CsLiSrBr4 (space group P21/m) by ML-HSE06 → estimated least direct gap 5.5 eV
Na2SrAg2As2 (space group R-3m) by ML-HSE06 → estimated least direct gap 0.3 eV